Machine-learning estimates, not calculations

Within ML-estimated r2SCAN+rVV10, rhombohedral BaNiF6(11-20) with a cubic LaSn3(100) overlayer (remark: this method failed a lab check: work of separation) is found to have a work of interfacial separation of 3.79 J/m^2.
Within ML-estimated r2SCAN+rVV10, cubic Li3Sb(111) with a fcc Th(111) overlayer (remark: this method failed a lab check: work of separation) is found to have a work of interfacial separation of 0.96 J/m^2.
the rock salt-type NbN(001)/Li(110) interface was studied in ML-estimated r2SCAN+rVV10 (remark: this method has passed no lab check, and failed one on pairs that react), where its work of separation (WoS) equals 1.68 J/m^2.
hexagonal BeO(10-10) with a hexagonal Cr2AlC(10-10) overlayer was studied in ML-estimated r2SCAN+rVV10 (remark: this method failed a lab check: work of separation), where its work of interfacial separation equals 0.75 J/m^2.
Im-3m Nb(100) on Cmcm Pd3S(111) was studied in ML-estimated r2SCAN+rVV10, where its work of interfacial separation equals 4.82 J/m^2.
Within ML-estimated r2SCAN+rVV10, cubic MgSe(100) with a hexagonal Co(10-10) overlayer (remark: this method failed a lab check: work of separation) is found to have a work of interfacial separation of 1.54 J/m^2.
Within ML-estimated r2SCAN+rVV10, orthorhombic YGe(001) with an antiperovskite Ti3InN(100) overlayer is found to have a work of interfacial separation of 2.42 J/m^2.
Within ML-estimated r2SCAN+rVV10, the δ-MoN-type MoN(10−11)/CoAl(110) interface (remark: this method has passed no lab check, and failed one on pairs that react) is found to have a work of separation (WoS) of 3.8 J/m^2.